ML-r²SCAN+rVV10 with HSE06 band edges predicts that P63/mmc NbSe2(0001) on P63/mmc Zr2N2S(0001) (remark: this method failed a lab check) has an electron barrier of 1.00 eV.